Surrogate-model predictions

According to ML-predicted r²SCAN+rVV10, ZnSe(110) on a Si₃Ge(112) [diamond structure (110)] substrate has a work of separation per unit area of 1.87 J/m^2.

At the ML-predicted r²SCAN+rVV10 level, BaGeF₆(011̄2) on a trigonal GeO₂(011̄1) substrate shows a work of separation per unit area of 1.34 J/m^2.

At the ML-predicted r²SCAN+rVV10 level, PtGe₂(101) on a cubic CuI(110) substrate (remark: this method failed a lab check: work of separation) shows a work of separation per unit area of 0.72 J/m^2.

At the ML-predicted r²SCAN+rVV10 level, LiPb(101̄1) on a SrRuO₃(010) substrate shows a work of separation per unit area of 2.87 J/m^2.

At the ML-predicted r²SCAN+rVV10 level, Fm-3m Au(111) on Pnma Cr3C(011) shows a work of separation per unit area of 3.52 J/m^2.

According to ML-predicted r²SCAN+rVV10, Li(110) bonded to BeO(101̄0) (wurtzite type) (remark: this method failed a lab check: a work of adhesion's change between two substrates) has an interface separation energy of 0.65 J/m^2.

At the ML-predicted r²SCAN+rVV10 level, Ti₃Al(0001) on an AcOCl(001) substrate (remark: this method failed a lab check: work of separation) shows a work of separation per unit area of 0.75 J/m^2.

At the ML-predicted r²SCAN+rVV10 level, Cu₃NbS₄(100) on a K₂MgH₄(001) substrate shows a work of separation per unit area of 0.82 J/m^2.